{"formula": "tetragonal BeGe2P2", "sg": "I-4m2", "case": "phosphorus-on-germanium antisite defect", "xc": "ML-r²SCAN+rVV10 with HSE06 band edges", "remark": "further charges may be stable", "(1+/0) thermodynamic transition level above the valence band edge [eV]": 1.03}
{"formula": "orthorhombic As6Ca5Sn2", "sg": "Pbam", "case": "substitutional antimony on the tin site", "xc": "ML-r²SCAN+rVV10 with HSE06 band edges", "remark": "further charges may be stable", "(1+/0) thermodynamic transition level above the valence band edge [eV]": 0.55}
{"formula": "tetragonal ordered In0.5Al0.5P", "sg": "P-4m2", "case": "phosphorus-on-indium antisite defect", "xc": "ML-DD-RSH-CAM", "remark": "further charges may be stable", "(1+/0) thermodynamic transition level above the valence band edge [eV]": 1.40}
{"formula": "orthorhombic titanium dioxide", "sg": "Pbca", "case": "substitutional uranium on the titanium site", "xc": "ML-DFT-HSE06", "remark": "further charges may be stable", "(1+/0) thermodynamic transition level above the valence band edge [eV]": 2.87}
{"formula": "monoclinic indium antimonate", "sg": "P2_1/c", "case": "lithium interstitial defect", "xc": "ML-DD-RSH-CAM", "remark": "further charges may be stable", "(1+/0) thermodynamic transition level above the valence band edge [eV]": 3.94}
{"formula": "monoclinic ScSe2", "sg": "C2/m", "case": "substitutional chlorine on the selenium site", "xc": "ML-DD-RSH-CAM", "remark": "further charges may be stable", "(1+/0) thermodynamic transition level above the valence band edge [eV]": 1.00}
{"formula": "SrTiSiO5", "sg": "C2/c", "case": "interstitial H", "xc": "ML-DFT-HSE06", "remark": "further charges may be stable", "(1+/0) thermodynamic transition level above the valence band edge [eV]": 3.89}
{"formula": "Ba4Eu2ScAlO10", "sg": "P2", "case": "O vacancy", "xc": "ML-r²SCAN with HSE06 band edges", "remark": "further charges may be stable", "(1+/0) thermodynamic transition level above the valence band edge [eV]": 2.82}
{"formula": "monoclinic BiCdCu2SbSe3", "sg": "Cm", "case": "substitutional iron on the cadmium site", "xc": "ML-DFT-HSE06", "remark": "further charges may be stable", "(1+/0) thermodynamic transition level above the valence band edge [eV]": 0.09}
{"formula": "monoclinic MnO5Re", "sg": "P2_1/c", "case": "oxygen-on-rhenium antisite defect", "xc": "ML-DFT-HSE06", "remark": "further charges may be stable", "(1+/0) thermodynamic transition level above the valence band edge [eV]": 0.78}
{"formula": "monoclinic CdSe3Zn2", "sg": "Cc", "case": "selenium-on-zinc antisite defect", "xc": "ML-DFT-HSE06", "remark": "further charges may be stable", "(1+/0) thermodynamic transition level above the valence band edge [eV]": 0.58}
{"formula": "rhombohedral Bi2SeTe2", "sg": "R-3m", "case": "substitutional bromine on the selenium site", "xc": "ML-DFT-HSE06", "remark": "further charges may be stable", "(1+/0) thermodynamic transition level above the valence band edge [eV]": 0.72}
{"formula": "cubic ordered AlSb0.125As0.875", "sg": "F-43m", "case": "substitutional zinc on the aluminum site", "xc": "ML-DFT-HSE06", "remark": "further charges may be stable", "(1+/0) thermodynamic transition level above the valence band edge [eV]": 0.05}
{"formula": "orthorhombic N2O3Ti3", "sg": "Cmcm", "case": "hydrogen interstitial defect", "xc": "ML-r²SCAN with HSE06 band edges", "remark": "further charges may be stable", "(1+/0) thermodynamic transition level above the valence band edge [eV]": 2.80}
{"formula": "monoclinic N5S2TaTi", "sg": "C2", "case": "nitrogen-on-titanium antisite defect", "xc": "ML-r²SCAN with HSE06 band edges", "remark": "further charges may be stable", "(1+/0) thermodynamic transition level above the valence band edge [eV]": 0.60}
{"formula": "Ga3AlN4", "sg": "Cm", "case": "Si on Ga's site", "xc": "ML-r²SCAN with HSE06 band edges", "remark": "further charges may be stable", "(1+/0) thermodynamic transition level above the valence band edge [eV]": 3.70}